Estimates for ideal, clean interfaces

Task: estimate the ML-predicted r2SCAN+rVV10 result for the tetragonal Ti₂N(110)/hexagonal Nb₂GaC(0001) interface.
Answer: work of separation W_sep 3.9 J m-2

Q: What does ML-predicted r2SCAN+rVV10 give for the tetragonal TaO₂(110)/orthorhombic YGe₃(010) interface?
A: The work of separation W_sep is 2.3 J m-2.